Surrogate-model predictions

Formula & Functional & Remark & Work of separation [J/m2] \\
\hline
bct In(110) on top of cubic C(110) & ML-r²SCAN+rVV10 & this method failed a lab check: work of separation & 2.19 \\
orthorhombic Nb2B3(010) on top of β-Li3Sb(110) & ML-r²SCAN+rVV10 & this method failed a lab check: work of separation & 1.76 \\
triclinic HfZrO4(001) [baddeleyite (001)] on top of cubic BeSe(100) & ML-r²SCAN+rVV10 & - & 2.28 \\
Cmcm YSi(010) on I4/mmm In(101) & ML-r²SCAN+rVV10 & - & 1.61 \\
P-3m1 MgBr2(0001) on R-3m RbDyO2(10-14) & ML-r²SCAN+rVV10 & - & 0.28 \\
hexagonal Re(10-10) on top of trigonal GaPO4(10-12) & ML-r²SCAN+rVV10 & this method failed a lab check: work of separation & 1.91 \\
WC-type ZrTe(10-10) on top of orthorhombic TlF(100) & ML-r²SCAN+rVV10 & this method failed a lab check: work of separation & 0.29 \\
delafossite PtCoO2(01-12) on top of fcc Cu(111) & ML-r²SCAN+rVV10 & - & 2.26 \\
I4/mcm CoSn2(100) on Fd-3m ZrW2(111) & ML-r²SCAN+rVV10 & - & 3.73 \\
Pm-3m Pd3Sn(110) on F-43m GaP(110) & ML-r²SCAN+rVV10 & this method failed a lab check: work of separation & 2.27 \\
CuAu-type NbIr(101) on top of tetragonal Sr2Nb5O9(001) & ML-r²SCAN+rVV10 & - & 2.38 \\
hexagonal ScB2(11-20) on top of rhombohedral Bi4Se3(0001) & ML-r²SCAN+rVV10 & - & 1.73 \\
cubic NbO(100) on top of L12 NbRh3(100) & ML-r²SCAN+rVV10 & - & 4.83 \\
cubic ZrRu(111) on top of orthorhombic PtGe(001) & ML-r²SCAN+rVV10 & - & 3.92 \\
CrB-type TaB(111) on top of rhombohedral KPrO2(10-14) & ML-r²SCAN+rVV10 & this method failed a lab check: work of separation & 1.07 \\
cubic Laves phase MgCu2(110) on top of rhombohedral Ba2NF(0001) & ML-r²SCAN+rVV10 & this method failed a lab check: work of separation & 1.02 \\
orthorhombic Zr3AlN(001) on top of cubic ScSb(100) & ML-r²SCAN+rVV10 & - & 2.06 \\
Na(110) on LiYF4(112) (scheelite structure) & ML-r²SCAN+rVV10 & this method failed a lab check: a work of adhesion's change between two substrates & 0.4 \\
CuAu-type NbIr(110) on top of cubic SrHg(110) & ML-r²SCAN+rVV10 & - & 2.29 \\
Sr(001) on B-ended AlB2(0001) (aluminium diboride structure) & ML-r²SCAN+rVV10 & this method has passed no lab check, and failed one on pairs that react & 2.42 \\
anti-ThCr2Si2-type La2BiO2(103) on top of tetragonal CsN3(112) & ML-r²SCAN+rVV10 & this method failed a lab check: work of separation & 0.75 \\
cubic Cu3Au(111) on top of cubic TiW(111) [bcc (111)] & ML-r²SCAN+rVV10 & - & 3.42 \\
β-Co(110) on top of defect chalcopyrite ZnIn2Te4(001) & ML-r²SCAN+rVV10 & this method failed a lab check: work of separation & 2.15 \\
W5Si3-type V5Si3(101) on top of orthorhombic Cs2P3(001) & ML-r²SCAN+rVV10 & this method failed a lab check: work of separation & 0.51 \\